Machine-learning estimates, not calculations

Q: What does ML-HSE06 give for a complex of Mo at a site normally held by In and a single Mg atom replacing In at nearest-neighbour separation in cubic InP in F-43m (remark: shallow levels aren't counted)?
A: The ε(+2/+1) above the valence band maximum is 0.43 eV.

Q: What does surrogate HSE06 give for As on Si's site next to interstitial Li in alpha-quartz SiO2 (remark: shallow levels aren't counted)?
A: The ε(0/-2) above the valence band maximum is 7.29 eV.

Q: What does ML-predicted HSE06 give for a nearest-neighbor pair of interstitial O and a Co interstitial in baddeleyite-type HfO2 (remark: shallow levels aren't counted)?
A: The transition level above valence band (0/-1) is 3.4 eV.

Q: What does ML-estimated HSE06 give for the Ga_Si-N_i complex in 4H-SiC (remark: shallow levels aren't counted)?
A: The thermodynamic charge transition level (+1/0) from the valence band is 0.53 eV.

Q: What does estimated HSE06 give for the 1NN complex of the Hf_O substitutional defect with Sr on the Si sublattice in hafnon (HfSiO4) (remark: shallow levels aren't counted)?
A: The ε(-2/-4) referenced to the valence band edge is 6.78 eV.

Task: estimate the ML-predicted HSE06 result for Al at a site normally held by Mo and the Mo vacancy on neighbouring sites in bulk 2H-MoS2 (remark: shallow levels aren't counted).
Answer: -2/-3 thermodynamic level (from VBM) 0.83 eV

Q: What does ML-predicted HSE06 give for the Mn_Zn-Y_In complex in InGaZnO4 in P2/m (an ordered alloy) (remark: shallow levels aren't counted)?
A: The transition level for +1/0 relative to the VBM is 1.25 eV.

Task: estimate the estimated HSE06 result for a complex of substitutional Ga on the O site and F occupying one O site at nearest-neighbour separation in bixbyite In2O3 (remark: shallow levels aren't counted).
Answer: transition level for +2/+1 relative to the VBM 1.81 eV

Task: estimate the surrogate HSE06 result for the nearest-neighbour pair of interstitial Ni and interstitial Ga in hexagonal GaN (remark: shallow levels aren't counted).
Answer: +1/0 charge-state transition energy above the VBM 3.11 eV

Task: estimate the ML-HSE06 result for substitutional C on the Si site adjacent to Ag on the Si sublattice in c-Si (remark: shallow levels aren't counted).
Answer: +1/0 thermodynamic level (from VBM) 0.11 eV